ZrGa$_{24}$Ge$_5$O$_{48}$(001) surface (space group P2/m)
functional: ML-r2SCAN
surface energy: 0.9 J m-2

NiMnCaO$_4$(110) surface (space group P4$_1$22)
functional: ML-r2SCAN+U+rVV10
surface energy: 1.3 J m-2